Neural-network predictions for known or invented materials

Crystal; Space group; System; Theory; Remark; Result
Mg2HgZnS4; I-42m; -; ML-r2SCAN, without spin-orbit coupling, over all directions; -; electron effective mass m* 0.243 m0
crystalline VW gate electrode on amorphous ZrO2; -; -; ML-r²SCAN; a learned potential made the glass; unrelaxed W_sep 3.52 J/m²
Ba0.5Sr0.5TiO3/SrSnO3 on LSAT(001); -; -; an ML model of a dielectric-dependent hybrid+SOC; this method failed a lab check; conduction band discontinuity ΔEc (positive if higher in SrSnO3) 0.44 eV
CdZnFeOF5; Pc; -; ML-r2SCAN+rVV10; -; compression modulus 102 GPa
Fm-3m InTe(111) on Pm-3m SrTiO3(100); -; -; ML-r2SCAN+rVV10; this method failed a lab check; work of separation 0.59 J/m²
In0.3125Al0.125Ga0.5625N/MgxZn1−xO (x = 0.0625), coherently strained to (0001)-oriented Mg0.0625Zn0.9375O; -; -; ML-HSE06+SOC; this method failed a lab check; valence band discontinuity ΔEv (positive if higher in In0.3125Al0.125Ga0.5625N) 0.18 eV
Ce(111) on MgO(110) (rock salt structure); -; -; ML-r2SCAN+rVV10 with HSE06 band edges; -; Schottky barrier to the conduction band 2.17 eV
SiGe with an amorphous Ti0.8Nd0.2O1.9 overlayer; -; -; ML-r2SCAN with hybrid band edges; "a learned potential made the glass; this method failed a lab check; 4f levels left out"; electron barrier height 0.76 eV
amorphous Fe84B12Si4; -; -; ML-r²SCAN; a learned potential made the glass; E_form 0.04 eV atom⁻¹
CoTiSeO6; P312; V_O^0, under oxygen-rich conditions; ML-r²SCAN; -; formation enthalpy 2.22 eV
TaN(110)/single-layer SnS; -; -; ML-r2SCAN+rVV10 with HSE06 band edges; this method failed a lab check; Schottky barrier to the conduction band 1.06 eV
Se50Ge34Ga16 glass; -; -; ML-r2SCAN+rVV10; a learned potential made the glass; gravimetric density 4.83 g/cm^3
La2CrO6; P2_1/c; -; ML-HSE06; -; high-frequency dielectric constant 4.22
Bi(0001)/single-layer PbI2; -; -; ML-r2SCAN+rVV10; -; unrelaxed work of adhesion 0.21 J/m²
Mn5Pd6In; Cmmm; (110) surface; ML-r²SCAN; -; vacuum work function 4.13 eV
La2O3-Al2O3-ZrO2 glass (molar ratio 46.5:28.9:24.6); -; -; ML-r2SCAN+rVV10; a learned potential made the glass; E_form -3.58 eV atom⁻¹
In0.375Al0.5Ga0.125P/In0.1875Al0.8125As0.4375P0.5625, coherently strained to (001)-oriented AlP0.8125Sb0.1875; -; -; ML-HSE06+SOC; this method failed a lab check; valence band discontinuity ΔEv (positive if higher in In0.375Al0.5Ga0.125P) -0.10 eV
Ba2GeSb4S10; P4_2/mbc; Se_Sb; ML-r2SCAN+rVV10 with HSE06 band edges; further charges may be stable; donor level (+/0) above Ev 0.88 eV
double-layer TlMoTe4; -; -; ML-r2SCAN+rVV10; this method failed a lab check; work of separation 0.378 J/m²
LaNi3PdSi; P4mm; -; ML-r²SCAN; -; unscreened plasma frequency 3.69 eV
Mn3In2Cl8; Pccm; -; ML-r2SCAN+U; -; estimated E_gap 3.30 eV
Ni36Cu29B26Sc9 glass; -; -; ML-r²SCAN; a learned potential made the glass; E_form -0.17 eV atom⁻¹
RuGa/Ge(100) Schottky junction; -; -; ML-r²SCAN; -; specific interface energy γi 0.71 J/m²
amorphous Sr0.6Ta0.4O1.6 on monolayer WS2; -; -; ML-r2SCAN with hybrid band edges; "a learned potential made the glass; this method failed a lab check"; electron barrier height 3.11 eV